{"compound": "In(PO3)3", "space_group": "Cc", "method": "ML-r²SCAN", "αel [Å³ per formula unit]": 14.1}
{"compound": "monoclinic AuAl4Nb2", "space_group": "C2/m, #12", "method": "ML-r²SCAN", "minimum plasma frequency [eV]": 3.12}
{"compound": "Mo3Ge(111)/NbIr3(100) interface", "method": "ML-r2SCAN+rVV10", "work function difference (Mo3Ge minus NbIr3) [eV]": -0.97}
{"compound": "tetragonal GaZn2Sc3", "space_group": "P4/mmm, #123", "method": "ML-r²SCAN", "resistivity–mean free path product along the worst axis [×10⁻¹⁶ Ω m²]": 17.6}
{"compound": "KCdNpCl6", "space_group": "P1", "method": "ML-r2SCAN+U+rVV10", "Curie–Weiss temperature [K]": 12}
{"compound": "orthorhombic ZnCo3Cr4", "space_group": "Pmmm, #47", "method": "ML-r²SCAN", "transverse wave speed cT [km/s]": 3.36}
{"compound": "tetragonal Ru5Ti2SiB2", "space_group": "P4/mbm, #127", "method": "ML-r²SCAN", "spectral reflectance R(λ) at 650 nm [%]": 52.9}
{"compound": "orthorhombic ScKO2", "space_group": "Cmcm, #63", "method": "ML-r²SCAN", "hole effective mass including the polaron correction [m_0]": 7.6}